1. Ba18Sb4Te9As2 (I4/mmm): ML-r2SCAN+rVV10 second-order elastic constant C$_{13}$ 14 GPa
2. monoclinic Cu$_{7}$Al$_{3}$ (C2/m, monoclinic): ML-r2SCAN second-order elastic constant C$_{13}$ 94 GPa
3. monoclinic Ba$_{3}$Au$_{2}$In$_{4}$ (C2/m, monoclinic): ML-r2SCAN second-order elastic constant C$_{13}$ 23 GPa
4. tetragonal V$_{2}$MnSe$_{2}$ (P4/mbm, tetragonal): ML-r2SCAN second-order elastic constant C$_{13}$ 27 GPa
5. hexagonal RhCd$_{2}$ (P6/mmm, hexagonal): ML-r2SCAN second-order elastic constant C$_{13}$ 63 GPa
6. trigonal Y$_{3}$SbTe$_{2}$ (P-3m1, trigonal): ML-r2SCAN+rVV10 second-order elastic constant C$_{13}$ 56 GPa
7. H6C3I2N3 (P-1): ML-r2SCAN+rVV10 second-order elastic constant C$_{13}$ 10 GPa
8. orthorhombic TaSi$_{2}$Ag$_{3}$Te$_{2}$Se$_{6}$ (Cmm2, orthorhombic): ML-r2SCAN+rVV10 second-order elastic constant C$_{13}$ 20 GPa
9. Gd6Lu6Te2Se5S5 (C2/m): ML-r2SCAN second-order elastic constant C$_{13}$ 54 GPa
10. tetragonal Zr$_{2}$RuIrSb$_{2}$ (I-42d, tetragonal): ML-r2SCAN second-order elastic constant C$_{13}$ 115 GPa
11. trigonal Co$_{2}$NiSi$_{6}$ (P-3m1, trigonal): ML-r2SCAN second-order elastic constant C$_{13}$ 122 GPa
12. rhombohedral VF$_{4}$Zr$_{3}$N$_{8}$ (R-3m, rhombohedral): ML-r2SCAN second-order elastic constant C$_{13}$ 67 GPa